These calculated values have been blurred a little, so none is exact

LaAlO3, Ag atom at an interstitial site carrying total charge +1, rhombohedral | approximate HSE06 | hopping barrier for long-range diffusion (in all three dimensions): 1.44 eV
YF3 (Pnma), interstitial K atoms carrying total charge +1, orthorhombic | approximate r2SCAN | long-range migration barrier (along [0 1 0]): 0.3 eV
SiO2 (P3221), migration of interstitial zirconium, α-quartz, charge +2, unpaired electrons: 2 | approximate r2SCAN | migration barrier (along [0 0 1]): 0.22 eV
Nb (Im-3m), Mg_Nb–V_Nb pair, bcc | approximate r2SCAN | rate-limiting migration barrier (in all three dimensions): 0.68 eV
Al2O3 (C2/m), interstitial Cr atoms in charge state 0, θ-phase, unpaired electrons: 4 | approximate r2SCAN | energy barrier for diffusion (excluding formation) (along [0 1 0]): 0.14 eV
HfO2 (P21/c), migration of interstitial Au, monoclinic, charge -1 | approximate HSE06 (remark: The r2SCAN search in 96 sites also met a path whose top is at only about 1.6 eV) | migration enthalpy (within the (1 0 0) plane): 1.52 eV
cubic BN, F on interstitial sites with charge -1 | approximate HSE06 (remark: r2SCAN's barrier changed by -0.42 eV from the smaller supercell to the larger, so it may not be converged in the cell's size) | migration barrier (in all three dimensions): 1.41 eV